Q: What does ML-r2SCAN+rVV10 give for K$_{5}$H$_{4}$Br (space group C2/m, monoclinic)?
A: The electron effective mass is 0.74 m_e.

Task: estimate the ML-r²SCAN result for BaIn$_{2}$O$_{4}$ (space group P2$_{1}$/c, monoclinic).
Answer: E$_{f}$ -2.11 eV per atom

Task: estimate the ML-r2SCAN+rVV10 result for Cs2TlAsBr6 (space group R-3).
Answer: hole effective mass m$_{p}$* 0.221 m_e

Task: estimate the ML-r²SCAN result for CsK$_{3}$As$_{2}$O$_{5}$ (space group Cm, monoclinic).
Answer: hole effective mass m$_{p}$* 4.5 m_e

Task: estimate the ML-r2SCAN+rVV10 result for amorphous Hf33Al31In21Sn15 oxide (remark: a learned potential made the glass).
Answer: density (d) 6.84 g/cm³

Task: estimate the ML-HSE06 result for Na$_{2}$Sr$_{2}$Cu$_{6}$Hg$_{2}$As$_{4}$S$_{13}$ (space group I222, orthorhombic).
Answer: predicted E$_{g}$ 1.99 eV

Q: What does ML-r²SCAN give for a neutral vacant N site (Vac$_{N}$) in SrIn$_{2}$Ta$_{2}$N$_{6}$ (space group I4/mmm, tetragonal) (N-rich)?
A: The ΔE$_{f}$ is 0.97 eV.

Q: What does ML-r2SCAN+rVV10 with HSE06 band edges give for a film of fcc Cu(111) on monoclinic BiSe$_{2}$(100) (remark: this method failed a lab check)?
A: The n-type Schottky barrier height is 0.39 eV.

Task: estimate the ML-r²SCAN result for UNb3 (space group P4/nmm).
Answer: rigidity modulus 34.3 GPa

Q: What does ML-r2SCAN with hybrid band edges give for amorphous In$_{0.9}$Y$_{0.1}$S$_{1.5}$ in contact with 4H-SiC (remark: a learned potential made the glass; this method failed a lab check)?
A: The E$_{c}$(In$_{0.9}$Y$_{0.1}$S$_{1.5}$) - E$_{c}$(4H-SiC) is -0.78 eV.

Q: What does ML-r2SCAN+rVV10 with HSE06 band edges give for a film of tetragonal NbPd$_{3}$(112) on tetragonal Sr$_{4}$P$_{2}$O(101) (remark: this method failed a lab check)?
A: The n-type Schottky barrier height is 0.49 eV.

Task: estimate the ML-r2SCAN+rVV10 result for a film of cubic SrN$_{2}$O$_{6}$(100) on rhombohedral RbLaO$_{2}$(10$\bar{1}$4) (remark: this method failed a lab check).
Answer: work of separation per unit area 0.35 J/m2

Task: estimate the ML-r²SCAN result for TlAuBi$_{2}$ (space group Cmcm, orthorhombic).
Answer: E$_{f}$ -0.01 eV per atom

Task: estimate the ML-r²SCAN result for O-terminated diamond(100) contacted by VH$_{2}$.
Answer: interfacial energy σ -3.88 J/m2

Task: estimate the ML-r²SCAN result for Zn$_{2}$GaCu$_{4}$Ni$_{4}$ (space group Pnnm, orthorhombic).
Answer: incompressibility 166 GPa

Q: What does ML-r²SCAN give for Rb$_{3}$Mg$_{2}$InGaHgF$_{15}$ (space group C2/m, monoclinic)?
A: The electron effective mass is 0.87 m_e.

Q: What does ML-PBE0 give for CaHfCl$_{6}$ (space group R$\bar{3}$, rhombohedral)?
A: The static ε$_{r}$ is 6.20.

Q: What does ML-r2SCAN+rVV10 give for CuInZrTe$_{4}$ (space group P4$_{1}$22, tetragonal)?
A: The predicted E$_{g}$ is 0.00 eV.

Task: estimate the ML-r2SCAN+rVV10 result for PbIrO$_{3}$ (space group R$\bar{3}$, rhombohedral) (at a temperature of 300 K).
Answer: lattice contribution to thermal conductivity in the isotopically pure limit 8.5 W m⁻¹ K⁻¹

Q: What does ML-r²SCAN give for CaPtInSn(110) surface (space group C2/m, monoclinic)?
A: The surface energy is 0.89 J/m2.

Task: estimate the ML-r²SCAN result for the (110) surface of SrNi2Cu2Al (space group Cmmm).
Answer: hydrogen adsorption energy calculated with the r²SCAN functional -0.82 eV

Task: estimate the ML-r²SCAN result for RbCaDySe$_{3}$ (space group P2$_{1}$/m, monoclinic).
Answer: E$_{f}$ -2.08 eV per atom

Task: estimate the ML-r2SCAN+rVV10 with HSE06 band edges result for a vacant Te site (Vac$_{Te}$) in Ag$_{3}$NbTe$_{2}$S$_{2}$ (space group Cmm2, orthorhombic) (remark: further charges may be stable).
Answer: (-/0) CTL above the VBM 1.65 eV

Q: What does ML-r2SCAN with HSE06 band edges give for H-terminated diamond(110) contacted by WB$_{2}$ (remark: this method failed a lab check)?
A: The n-type Schottky barrier height is 4.91 eV.

Q: What does ML-r²SCAN give for Ca3Nb2O8 (space group P32)?
A: The rigidity modulus is 35.0 GPa.

Task: estimate the ML-r²SCAN result for Sr$_{3}$Mg$_{9}$Pt$_{24}$O$_{44}$(010) surface (space group Fdd2, orthorhombic).
Answer: surface energy 1.50 J/m2

Task: estimate the ML-r²SCAN result for a-Y-Si-Ta-O (cation ratio Y:Si:Ta = 59:33:8) (remark: a learned potential made the glass).
Answer: predicted band gap including tail states 4.34 eV

Q: What does ML-r2SCAN+U give for SrCeCu2O4 (space group P2/m)?
A: The electron effective mass is 23.1 m_e.

Task: estimate the ML-r2SCAN+rVV10 with HSE06 band edges result for a vacant Cl site (Vac$_{Cl}$) in KLiPbCl$_{6}$ (space group P312, trigonal) (remark: further charges may be stable).
Answer: (-/0) CTL above the VBM 2.40 eV

Q: What does ML-r²SCAN give for amorphous germanium-selenium (61 at.% Ge and 39 at.% Se) (remark: a learned potential made the glass)?
A: The static relative permittivity is 21.4.

Q: What does ML-HSE06 give for CaSm$_{2}$O$_{4}$ (space group Cmcm, orthorhombic)?
A: The optical permittivity ε$_{opt}$ is 3.81.

Q: What does ML-r2SCAN+rVV10 with HSE06 band edges give for the Ti$_{2}$CCl$_{2}$/1L WSe$_{2}$ contact (remark: this method failed a lab check)?
A: The n-type Schottky barrier height is 1.25 eV.